Estimates from a network trained on simulations for known or invented materials (not first-principles results)

ML-r2SCAN, with HSE06's ε∞ run on Gd₂W₃O₁₂ (P2₁3, No. 198) finished: static dielectric constant κ = 6.01
ML-r2SCAN+U and HSE06 run on BaSrCu₂O₄ (P4₂/nnm, No. 134) finished: static dielectric constant κ = 13.9
ML-DFT (r2SCAN) run on NaAsF6 (R-3) finished: static dielectric constant κ = 4.03
ML-DFT (r2SCAN) run on CaMgF₄ (Cmc2₁, No. 36) finished: static dielectric constant κ = 9.2
ML-DFT (r2SCAN) run on BiAlF6 (R-3) finished: static dielectric constant κ = 9.1
ML-DFT (r2SCAN) run on P₂O₅ (Pmmn, No. 59) finished: static dielectric constant κ = 5.91
ML-r2SCANh run on Sc₃Bi₅O₁₂ (Cm, No. 8) finished: static dielectric constant κ = 33.8
ML-DFT (r2SCAN) run on Y₂SiSe₅ (C2/c, No. 15) finished: static dielectric constant κ = 14.4
ML-r2SCAN and r2SCAN+rVV10 run on Al4Ga12Sb3As4P9 (I-42m) finished: static dielectric constant κ = 11.9
ML-r2SCAN and HSE06 run on MgO₂ (Pnnm, No. 58) finished: static dielectric constant κ = 6.14
ML-DFT (r2SCAN) run on RbNbO₃ (R3m, No. 160) finished: static dielectric constant κ = 25.5
ML-r2SCAN and HSE06 run on InBF4 (Pmn21) finished: static dielectric constant κ = 13.4
ML-r2SCANh run on Sr₂Zn₂AsP₂ (C2/m, No. 12) finished: static dielectric constant κ = 16.2
ML-DFT (r2SCAN) run on LiAlS₂ (I4̄2d, No. 122) finished: static dielectric constant κ = 6.47
ML-r2SCAN+U, with PBEsol+U's ε∞ run on MgGe2Te3O11 (Cc) finished: static dielectric constant κ = 15.5
ML-r2SCAN and r2SCAN+rVV10 run on CdAlSbSe (I212121) finished: static dielectric constant κ = 11.2